Rough figures, taken from calculations and perturbed at random

[approximate HSE06] monoclinic HfO2, lanthanum-on-hafnium substitution next to an indium-on-hafnium substitution (La_Hf–In_Hf) (remark: the host may rearrange around In_Hf–La_Hf(0)): transition level above valence band (0/-2) = 1.29 eV